Values estimated by a neural network (not simulated directly).

When the (10-17) surface of Zr2WRe3 in R-3m is calculated with ML-r2SCAN, the work function φ is 3.87 eV.

When the (110) surface of Ba2Cu3O6 in Fmmm is calculated with ML-r2SCAN, the work function φ is 4.33 eV.

We ran ML-r2SCAN on the (11-20) surface plane of La2Pt6Si in P-3m1 and found that its work function φ is 4.07 eV.

We ran ML-r2SCAN on the (1 1 0) surface plane of Ta5N6 in C2/m and found that its work function φ is 3.66 eV.